## Pnma Co2Si(001) on Fm-3m TaN(100)
ML-r2SCAN+rVV10 results
contact potential: 1.7 eV

## C15 YNi2(110)/tetragonal TiAl(101) junction
ML-r2SCAN+rVV10 results
contact potential: -0.4 eV

## Fm-3m NbN(100) on Cmcm TaB(010), fit 2
ML-r2SCAN+rVV10 results
contact potential: -1.2 eV

## orthorhombic Ta5B6(010)/hexagonal SrAg5(11-21) junction
ML-r2SCAN+rVV10 results
contact potential: 1.7 eV

## cubic Co2MnGa(111)/cubic ScPt3(110) junction
ML-r2SCAN+rVV10 results
contact potential: -0.6 eV

## Pnma PtGe(101) on Fm-3m Cu(111), fit 2
ML-r2SCAN+rVV10 results
contact potential: 0.0 eV

## fcc Pd(111)/orthorhombic V2B3(111) junction
ML-r2SCAN+rVV10 results
contact potential: 0.5 eV

## orthorhombic NiGe(001)/bcc Li(100) junction
ML-r2SCAN+rVV10 results
contact potential: 1.6 eV